At the ML-r2SCAN+rVV10 level, Si$_2$PCS$_8$ (C2/m) shows a universal anisotropy index A^U of 9.1.

At the ML-r²SCAN level, Zr$_2$CoAg$_3$Te$_4$Ru (Cmcm) shows a universal anisotropy index A^U of 0.48.